Y₄Pt₂O in P2₁/m was studied in ML-DFT-r2SCAN, where its formation energy equals -1.69 eV per atom. Within ML-DFT-r2SCAN, ruthenium containing dissolved lead at 550 kelvin is found to have a free energy of segregation to grain boundaries of -1.02 eV.